{"compound": "Ti₂Pd/AlGaN₂ (0001) Schottky junction", "method": "ML-r2SCAN with HSE06 band edges", "remark": "this method failed a lab check", "electron barrier height [eV]": 0.89}
{"compound": "Ge₆N₂SbW₁₄", "space_group": "P4/mmm, tetragonal", "method": "ML-DFT-r2SCAN", "modulus of rigidity (G) [GPa]": 110}
{"compound": "K₂Te₄Zr₃", "space_group": "R3m, rhombohedral", "system": "V_K×, K-rich limit", "method": "ML-DFT-r2SCAN", "E_f [eV]": 0.85}
{"compound": "BiMg₂PS₆(201) surface", "space_group": "Cmcm, orthorhombic", "method": "ML-r2SCAN+rVV10", "surface formation energy [J/m²]": 0.43}